Estimates from a network trained on simulations for possibly hypothetical materials (not calculations):

Calculations on the hexagonal NiTa$_{2}$C (10-11) surface in P-6m2 with ML-r2SCAN meta-GGA yield an E$_{vac}$ − E$_{F}$ of 4.13 eV. Calculations on amorphous Co$_{69}$Hf$_{17}$Mo$_{14}$ with ML-r2SCAN meta-GGA (remark: a learned potential made the glass; the modulus is about 15% above a fully relaxed glass's) yield a Young's modulus E of 147 GPa. Calculations on amorphous B43C46Si11 at 1.357 g/cm³ with ML-r2SCAN+rVV10 (remark: a learned potential made the glass) yield a Young's modulus E of 97 GPa. Calculations on Co(0001)/BaF$_{2}$(110) with ML-r2SCAN+rVV10 with HSE06 band edges yield an n-type Schottky barrier height of 3.56 eV. With ML-r2SCAN+rVV10, we obtain for monolayer SnS2 on Co(0001) an unrelaxed interfacial cleavage energy of 3.56 J m⁻². With ML-HSE06 hybrid DFT, we obtain for HfTi2GeO8 in C2 an electronic contribution to the dielectric constant of 4.87. Calculations on an amorphous SiO$_{2}$/HfO$_{2}$ gate stack with 75% Ce–25% Ti oxide dipole layer with ML-r2SCAN meta-GGA (remark: a learned potential made the glass; this method failed a lab check; the HfO2 is largely crystalline) yield a ΔV$_{th}$ of -0.449 V. Calculations on the hexagonal Co$_{2}$Ca$_{2}$Br (0001) surface in P6$_{3}$/mmc with ML-RPBE yield a H adsorption energy (RPBE) of -0.26 eV. With ML-r2SCAN+U, we obtain for rhombohedral V$_{3}$CoCu$_{4}$O$_{12}$ in R3 a bulk modulus K of 178 GPa. Calculations on the monoclinic In$_{4}$Si (10-1) surface in P2/m with ML-r2SCAN meta-GGA yield an E$_{vac}$ − E$_{F}$ of 3.99 eV. With ML-r2SCAN+rVV10 with HSE06 band edges, we obtain for CuZn(110) on KTaO3(110) (cubic perovskite structure) an n-type Schottky barrier height of -0.34 eV. Calculations on orthorhombic Sc$_{2}$SrTe$_{4}$ in Pnma with ML-r2SCAN, averaged at 300 K, over all directions yield an avg. m$_{h}$* of 0.42 m_e. Calculations on amorphous 70.7SiO$_{2}$-17.4Ta$_{2}$O$_{5}$-9.6MgO-2.4B$_{2}$O$_{3}$ (mol%) with ML-r2SCAN+rVV10 (remark: a learned potential made the glass) yield a density of 3.97 g cm⁻³. With ML-r2SCAN with HSE06's shift, we obtain for amorphous Si$_{0.83}$B$_{0.17}$O$_{0.86}$N$_{0.703}$ (remark: a learned potential made the glass; this method failed a lab check) an estimated Tauc band gap of 5.15 eV. With ML-r2SCAN meta-GGA, we obtain for tetragonal ordered Ca$_{0.5}$Ba$_{0.5}$Mg in P4/mmm a Drude plasma energy ħΩ_p of 4.06 eV. With ML-r2SCAN meta-GGA, we obtain for monoclinic C$_{7}$H$_{5}$MnNO$_{5}$ in P2$_{1}$/c a shear modulus of 14.5 GPa. Calculations on amorphous Si$_{28}$Te$_{36}$Se$_{36}$ with ML-r2SCAN with HSE06's shift (remark: a learned potential made the glass; this method failed a lab check) yield an estimated Tauc band gap of 1.43 eV. Calculations on orthorhombic TiKCs$_{2}$F$_{6}$ in Immm with ML-r2SCAN+U and HSE06 yield an ε$_{s}$ of 7.4. Calculations on Ni$_{3}$Cr in contact with a-ZrO$_{2}$ with ML-r2SCAN meta-GGA (remark: a learned potential made the glass; this method failed a lab check) yield an EWF of 4.34 eV. Calculations on amorphous Ge$_{35}$As$_{20}$Ta$_{45}$ with ML-r2SCAN+rVV10 (remark: a learned potential made the glass) yield a density of 10.96 g cm⁻³. With ML-r2SCAN+U, we obtain for the orthorhombic Fe$_{2}$GeO$_{5}$ (110) surface in Cmcm (from the bulk band edges) an ionization potential of 6.60 eV. With ML-r2SCAN meta-GGA, we obtain for amorphous SiO2/HfO2 with an oxide layer of 50% Ag and 50% Y (remark: a learned potential made the glass; this method failed a lab check; the HfO2 is largely crystalline) a ΔV$_{th}$ of -0.855 V. Calculations on a single cobalt impurity atom in rhombohedral elemental antimony in R-3m with ML-r2SCAN+rVV10 yield an impurity solution energy relative to its pure element of 1.56 eV. Calculations on K(110)/VC(110) with ML-r2SCAN+rVV10 (remark: this method failed a lab check) yield a W$_{sep}$ of 1.38 J m⁻².